Surrogate-model predictions

With ML-r2SCAN+rVV10, we obtain for the Pmmn RuB₂(001)/P4₂/mnm MoO₂(101) interface a work of separation per unit area of 2.38 J m⁻².
With ML-r2SCAN+rVV10, we obtain for the I4/mmm Pa(110)/Pm3̄m SrTl(111) interface a work of separation per unit area of 1.89 J m⁻².
With ML-r2SCAN+rVV10, we obtain for the Pm3̄m YbPd(111)/Pmc2₁ InGaN₂(010) [wurtzite (10-10)] interface (remark: this method failed a lab check: work of separation) a work of separation per unit area of 2.38 J m⁻².
Calculations on the Fm3̄m CeO₂(110)/F4̄3m AlSb(110) interface with ML-r2SCAN+rVV10 yield a work of separation per unit area of 0.85 J m⁻².
With ML-r2SCAN+rVV10, we obtain for the Pbcn W₂C(101)/Fm3̄m Li₂Se(111) interface (remark: this method failed a lab check: work of separation) a work of separation per unit area of 1.35 J m⁻².
Calculations on the P6₃/mmc Ti₂AlN(0001)/Fd3̄m LaMg₂(111) interface with ML-r2SCAN+rVV10 yield a work of separation per unit area of 2.78 J m⁻².
With ML-r2SCAN+rVV10, we obtain for the Pm3̄m SrHg(100)/Pmc2₁ AlInN₂(010) [wurtzite (10-10)] interface (remark: this method failed a lab check: work of separation) a work of separation per unit area of 1.92 J m⁻².
Calculations on the I4/mmm Pt₂Si(101)/F4̄3m GaAs(111)B interface with ML-r2SCAN+rVV10 (remark: this method failed a lab check: work of separation) yield a work of separation per unit area of 2.13 J m⁻².
Calculations on the Fm3̄m Au(100)/I4̄ Ni₃P(100) interface with ML-r2SCAN+rVV10 yield a work of separation per unit area of 2.6 J m⁻².
Calculations on the interface between CuPd(110) and VSi₂(112̄1) with ML-r2SCAN+rVV10 (remark: this method has passed no lab check, and failed one on pairs that react) yield an interface separation energy of 3.52 J m⁻².
Calculations on the Pm3̄m VTc(111)/R3̄c Al₂O₃(0001) interface with ML-r2SCAN+rVV10 (remark: this method failed a lab check: work of separation) yield a work of separation per unit area of 2.15 J m⁻².
Calculations on Pnma ZrGe(010) on P2/c YTaO4(001) with ML-r2SCAN+rVV10 (remark: this method failed a lab check: work of separation) yield a work of separation per unit area of 1.53 J m⁻².